Surrogate-model predictions

Within ML-estimated HSE06, a complex of one Fe atom in place of a host In atom and an interstitial Mn atom at nearest-neighbour separation in bixbyite In2O3 in Ia-3 is found to have a binding energy at E_F = mid-gap of 0.98 eV.
A complex of an extra, interstitial Li atom and an extra, interstitial N atom in wurtzite AlN in P63mc was studied in ML-predicted HSE06, where its binding energy of the pair in charge state +1 equals 0.54 eV.
One Nb atom in place of a host Hf atom and a single K atom replacing Hf on neighbouring sites in monoclinic HfO2 in P21/c was studied in surrogate HSE06 (remark: shallow levels aren't counted), where its -3/-4 transition level relative to the CBM (downward) equals 0.38 eV.
A complex of copper substituting for silicon and nitrogen on the oxygen site in α-quartz SiO2 was studied in surrogate HSE06 (remark: shallow levels aren't counted), where its +1/0 level below the conduction band minimum equals 5.77 eV.
A single Mn atom replacing Sn paired with the P_O substitutional defect at nearest-neighbour distance in rutile SnO2 was studied in ML-predicted HSE06, where its complex binding energy, Mn_Sn(0) + P_O(-1) → Mn_Sn–P_O(-1) equals 0.68 eV.
The Li_i-Mn_i complex in wurtzite ZnO in P63mc was studied in ML-HSE06, where its binding energy (positive if they attract) (Li_i(+1) + Mn_i(+2) → Li_i–Mn_i(+3)) equals -0.77 eV.
Within surrogate HSE06, C on Si's site next to Sr on Si's site in 3C-SiC (remark: shallow levels aren't counted) is found to have a thermodynamic +2/+1 level above the valence band of 0.03 eV.
C(i) in the -2 charge state in β-Si3N4 was studied in ML-estimated r2SCAN, where its rate-limiting migration barrier equals 1.02 eV.